Machine-learning estimates, not calculations

| formula | system | functional | result |
|---|---|---|---|
| zinc-blende BAs | Zr interstitial in charge state 0 | ML-predicted r2SCAN | rate-limiting migration barrier 2.67 eV |
| 3C-SiC | As_C-Ge_C pair | estimated HSE06 | reaction energy gain for As_C(+1) + Ge_C(+1) → As_C–Ge_C(+2) -0.32 eV |